Approximate values from a learned model for possibly hypothetical materials.

With ML-r2SCAN+U+rVV10, we obtain for the (10-10) surface of Na6MnO4 [P63mc] a VBM depth below vacuum of 1.90 eV.
With ML-r2SCAN meta-GGA, we obtain for Ba3Al2ZrO9 [No. 147] a Drude plasma energy ħΩ_p of 1.59 eV.
Calculations on Pd2SnGe [No. 14] with ML-HSE06 hybrid DFT yield an estimated bandgap of 0.00 eV.
With ML-r2SCAN meta-GGA, we obtain for BeAlON [No. 2] a CBM effective mass of 0.44 m_e.
Calculations on a neutral Mo monovacancy in MnMo3Se8 [No. 187] (Mo-rich) with ML-r2SCAN+rVV10 yield a defect formation energy of 5.62 eV.
Calculations on the (10-1) surface plane of CsHgAsSe3 [No. 14] (from the bulk band edges) with ML-r2SCAN+rVV10 yield a VBM depth below vacuum of 4.77 eV.
Calculations on a-Ba0.6Si0.4O1.02N0.25 deposited on single-layer MoSe2 with ML-r2SCAN with hybrid band edges (remark: a learned potential made the glass; this method failed a lab check) yield a conduction band offset Ec(insulator) − Ec(semiconductor) of 2.66 eV.
With ML-r2SCAN meta-GGA, we obtain for the (100) surface plane of BaSrBiO4 [No. 107] a specific surface energy of 0.55 J m⁻².
Calculations on an amorphous SiO2/HfO2 gate stack with 75% Mg–25% Te oxide dipole layer with ML-r2SCAN meta-GGA (remark: a learned potential made the glass; this method failed a lab check; the HfO2 is largely crystalline) yield a Vt shift of -0.400 V.
Calculations on amorphous SiO2/HfO2 with an oxide layer of 75% Al and 25% V with ML-r2SCAN meta-GGA (remark: a learned potential made the glass; this method failed a lab check; the HfO2 is largely crystalline) yield a Vt shift of 0.123 V.
Calculations on MgGeP2 (110) on top of RbDyS2 (10-14) with ML-r2SCAN+rVV10 (remark: this method failed a lab check) yield a separation work of 0.62 J m⁻².
Calculations on amorphous Bi2O3–TiO2–ZnO (61.3 mol% Bi2O3, 27.4 mol% TiO2, 11.3 mol% ZnO) with ML-r2SCAN+rVV10 (remark: a learned potential made the glass) yield a mass density (ρ) of 7.83 g/cm^3.
Calculations on BaZr3O4P2 [No. 8] with ML-r2SCAN meta-GGA yield an estimated bandgap of 1.06 eV.
Calculations on single-layer SnS2 supported on Ru (0001) with ML-r2SCAN+rVV10 with HSE06 band edges (remark: this method failed a lab check) yield an n-type Schottky barrier height of 0.81 eV.
Calculations on BeTe (001) with a TiPt8 overlayer with ML-r2SCAN meta-GGA yield a γ_int of 0.42 J m⁻².
Calculations on the (011) surface plane of TaZn6Si3NO13 [No. 15] (from the bulk band edges) with ML-r2SCAN meta-GGA yield a VBM depth below vacuum of 6.94 eV.
Calculations on amorphous Sr27Sb36S37 (at.%) with ML-r2SCAN+rVV10 (remark: a learned potential made the glass) yield a mass density (ρ) of 4.72 g/cm^3.
Calculations on Cu5Te4 [No. 99] with ML-r2SCAN meta-GGA yield a heat of formation of -0.04 eV/atom.
With ML-r2SCAN meta-GGA, we obtain for Ge (111) with a RhPb overlayer a γ_int of 0.05 J m⁻².
With ML-r2SCAN meta-GGA, we obtain for KTmAgO2 [No. 160] an intrinsic resistivity at 300 K of 16.9 uOhm cm.
With ML-r2SCAN meta-GGA, we obtain for Na6Ce3Sm4U3Sn2S22 [P-1] a r2SCAN high-frequency relative permittivity of 6.28.
With ML-r2SCAN meta-GGA, we obtain for the (10-10) surface plane of sodium fluoride [No. 194] (from the bulk band edges) a VBM depth below vacuum of 6.90 eV.
Calculations on K4PdW2SeS8 [No. 70] with ML-r2SCAN+rVV10 yield an effective mass of holes of 2.68 m_e.
With an ML model of a learned potential, we obtain for amorphous Y69Al31 oxide a mass density (ρ) of 4.51 g/cm^3.